According to ML-HSE06 hybrid DFT, Co₂AgO₄ in No. 13 has an electronic permittivity of 8.2.
At the ML-r2SCAN meta-GGA level, a (111)-oriented surface of Pd₄PtRu₃ in No. 47 shows a work function of 4.96 eV.
According to ML-r2SCAN meta-GGA, Ni₃C₃In₂ in No. 189 has a shear modulus of 66 GPa.
At the ML-r2SCAN meta-GGA level, Ga₂Ba₃Si₂ in No. 71 shows a shear modulus of 25.2 GPa.